Machine-learning estimates, not calculations

At the estimated r2SCAN+rVV10 level, an Im-3m Na(110)/I4/mcm KInTe2(110) junction (remark: this method failed a lab check: work of separation) shows a W_sep of 0.86 J/m2.
At the estimated r2SCAN+rVV10 level, Zr(0001) on TiAl-ended Ti3AlC(001) (antiperovskite structure) (remark: this method has passed no lab check, and failed one on pairs that react) shows a W_sep of 3.52 J/m2.
According to estimated r2SCAN+rVV10, a Pm-3m BaSnO3(100)/Fm-3m ThO2(111) junction has a W_sep of 1.12 J/m2.
At the estimated r2SCAN+rVV10 level, a P42/mnm MoO2(101)/C2/m NbSb2(20-1) junction shows a W_sep of 1.16 J/m2.
According to estimated r2SCAN+rVV10, a Pm-3m ScPd3(111)/P63/mmc Co(10-10) junction has a W_sep of 3.47 J/m2.
At the estimated r2SCAN+rVV10 level, Pm-3m CoAl(100) on Im-3 IrP3(100) (remark: this method failed a lab check: work of separation) shows a W_sep of 4.89 J/m2.
According to estimated r2SCAN+rVV10, a P63/mmc TiSe(10-10)/I4/m Ti5Se4(110) junction has a W_sep of 1.03 J/m2.
At the estimated r2SCAN+rVV10 level, a P4/nmm BiOCl(001)/I-4 Cu2ZnSnS4(001) junction shows a W_sep of 0.48 J/m2.